Surrogate-model predictions

ML-estimated r²SCAN+rVV10 predicts that the P4/mmm FePt(100)/Fm-3m GeTe(111) interface (remark: this method failed a lab check: work of separation) has a separation work of 2.44 J m-2. ML-estimated r²SCAN+rVV10 gives the P-3m1 Sc2C(0001)/Pm-3m FeCo(110) interface a separation work of 3.62 J m-2. ML-estimated r²SCAN+rVV10 predicts that the I4/mmm TiH2(101)/Fm-3m RbBr(110) interface (remark: this method failed a lab check: work of separation) has a separation work of 0.27 J m-2. ML-estimated r²SCAN+rVV10 predicts that the P21/c Pd7Se2(001)/P21/m ZrTe3(001) interface has a separation work of 1.28 J m-2.